Machine-learning estimates, not calculations

At the ML-predicted r2SCAN+rVV10 level, a hexagonal Tm(10-11)/hexagonal CaAgAs(10-10) stack (remark: this method failed a lab check: work of separation) shows an interface separation energy of 2.52 J/m². According to ML-predicted r2SCAN+rVV10, Pm-3m LaZn(110) on Fm-3m ScN(100) (remark: this method failed a lab check: work of separation) has an interface separation energy of 1.45 J/m². According to ML-predicted r2SCAN+rVV10, a cubic CoSi2(110)/orthorhombic Sr2PdO3(001) stack (remark: this method failed a lab check: work of separation) has an interface separation energy of 0.77 J/m². According to ML-predicted r2SCAN+rVV10, a tetragonal TaRu(101)/cubic GeTe(100) stack (remark: this method failed a lab check: work of separation) has an interface separation energy of 2.45 J/m².